Estimates from a network trained on simulations for known or invented materials (not simulated directly)

ML-r2SCAN run on Bi3Ga deposited on amorphous HfO2, with 2 interfacial O atoms per nm² (remark: a learned potential made the glass) finished: unrelaxed W_ad = 1.5 J/m^2
ML-r2SCAN run on Ag3Ir deposited on amorphous ZrO2 (remark: a learned potential made the glass) finished: unrelaxed W_ad = 0.6 J/m^2
ML-r2SCAN run on PdZn deposited on amorphous ZrO2 (remark: a learned potential made the glass) finished: unrelaxed W_ad = 1.0 J/m^2
ML-r2SCAN run on Zn3Sn deposited on amorphous Al2O3 (remark: a learned potential made the glass) finished: unrelaxed W_ad = 0.6 J/m^2
ML-r2SCAN run on crystalline NbZrN2 deposited on amorphous HfO2, with 7 interfacial O atoms per nm² (remark: a learned potential made the glass) finished: unrelaxed W_ad = 4.4 J/m^2
ML-r2SCAN run on ScW deposited on amorphous SiO2 (remark: a learned potential made the glass) finished: unrelaxed W_ad = 3.2 J/m^2
ML-r2SCAN run on Sb3Tc deposited on amorphous ZrO2 (remark: a learned potential made the glass) finished: unrelaxed W_ad = 0.2 J/m^2
ML-r2SCAN run on largely disordered CdCu deposited on amorphous Al2O3 (remark: a learned potential made the glass) finished: unrelaxed W_ad = 0.8 J/m^2
ML-r2SCAN run on Al3Mo deposited on amorphous Al2O3 (remark: a learned potential made the glass) finished: unrelaxed W_ad = 1.4 J/m^2
ML-r2SCAN run on crystalline Ta3ScN4 deposited on amorphous HfSiO4, with 4.5 interfacial O atoms per nm² (remark: a learned potential made the glass) finished: unrelaxed W_ad = 3.2 J/m^2
ML-r2SCAN run on crystalline NbWC2 deposited on amorphous HfSiO4, with 4.5 interfacial O atoms per nm² (remark: a learned potential made the glass) finished: unrelaxed W_ad = 1.5 J/m^2
ML-r2SCAN run on Ti3Zr deposited on amorphous SiO2 (remark: a learned potential made the glass) finished: unrelaxed W_ad = 3.4 J/m^2